Estimates, from a fitted model

For each compound: ML-estimated Debye temperature [kelvins]; ML-estimated total thermal conductivity [W/(m K)]; ML-estimated Young's modulus E [gigapascals]
Ba<sub>9</sub>Mg<sub>4</sub>Co<sub>2</sub>O<sub>14</sub> | 320 1.2 99
LiAs2 | 290 2.3 52
F-43m TbInNi<sub>4</sub> | 310 16 147
I4/mmm CeZr<sub>0.172</sub>Ni<sub>1.548</sub>As<sub>2</sub> | 310 2.2 143
RuO<sub>2.45</sub>F<sub>0.55</sub> | 430 5.2 140
LiPd<sub>2</sub>P | 250 28 110
CaZn(TiO<sub>3</sub>)<sub>2</sub> | 560 2.3 207
Nb<sub>0.78</sub>Ti<sub>0.22</sub> | 260 19 88
KPd2Se2 | 190 4.5 39.7
YB<sub>2</sub>Ru<sub>2</sub> | 390 25 177
Co0.58Rh0.36O0.3Se1.7 | 290 2.7 110
VLi<sub>6.44</sub>Yb<sub>0.56</sub> | 260 16 16.8
Cr2SbP | 400 6.8 175
SiNiGe | 360 36 133
P3<sub>1</sub> BaTl<sub>2</sub>GeS<sub>4</sub> | 170 0.58 32.8
Mn<sub>2.66</sub>Rh<sub>5</sub>B<sub>1.84</sub>C<sub>0.16</sub> | 360 13 223
Fm-3m NbRh<sub>2</sub>Ge | 260 7.8 161
Ba<sub>2</sub>Cu<sub>2</sub>Zn(SO)<sub>2</sub> | 290 1.6 105
TbRu2Ga2 | 270 18 130
La<sub>4</sub>Sb<sub>2</sub>Au | 180 1.3 66
Ibam La<sub>2</sub>Ir<sub>3</sub>Sn<sub>5</sub> | 230 4.2 115
Ca<sub>3</sub>Bi<sub>2</sub>(SiO<sub>4</sub>)<sub>3</sub> | 430 2.1 123
CeFePb2 | 170 3.4 67
P-6m2 SrAl<sub>0.75</sub>Ga<sub>0.25</sub>Ge | 270 12 84